Rough figures, taken from calculations and perturbed at random

Q: What does approximate HSE06 give for the N_O-Li_i complex in monoclinic HfO2 in P21/c (remark: N_O–Li_i(+5) may not be converged)?
A: The energy of the +5/+3 transition above the valence band top is 1.1 eV.